# ML estimates for possibly hypothetical materials

- amorphous Co56Al44 oxide: ML-r2SCAN+rVV10 (remark: a learned potential made the glass) density 4.43 g/cm³
- CuBa2P2O8 (011) (space group No. 2), from the bulk band edges: ML-r2SCAN ionization energy 4.82 eV
- selenium disulfide (SeS2) (space group No. 14), phosphorus atom occupying a sulfur lattice site: ML-r2SCAN+rVV10 with HSE06 band edges (remark: further charges may be stable) transition level above valence band (+1/0) 0.52 eV
- InY3 (100) (space group No. 221): ML-r2SCAN work function 3.19 eV
- Cd2BiAlS5 (space group Pnma), (010) surface, from the bulk band edges: ML-HSE06 ionization energy 6.57 eV
- melt-quenched amorphous silicon lanthanum zirconium oxynitride (Si0.52La0.25Zr0.23O0.511N0.909): ML-r2SCAN+rVV10 (remark: a learned potential made the glass) formation energy -2.09 eV/atom
- SnNi2ThO6 (space group No. 146): ML-r2SCAN+U bulk modulus 171 GPa
- HfMn gate electrode on a-HfSiO4, with 2 interfacial O atoms per nm²: ML-r2SCAN (remark: a learned potential made the glass) unrelaxed work of separation 2.49 J/m²
- melt-quenched amorphous Te0.51As0.44Ga0.05: ML-r2SCAN with HSE06's shift (remark: a learned potential made the glass; this method failed a lab check) estimated Tauc gap 0.72 eV
- HgSb2O6 (space group No. 162), europium atom occupying a mercury lattice site: ML-r2SCAN+rVV10 with HSE06 band edges (remark: further charges may be stable) transition level above valence band (+1/0) 1.84 eV
- melt-quenched amorphous Si0.61Mg0.33Sc0.06O1.64: ML-r2SCAN (remark: a learned potential made the glass) static dielectric constant 6.43
- GaZnNi8Hg18Sb8Te12 (001) (space group No. 6): ML-RPBE adsorption energy of CO by RPBE -0.32 eV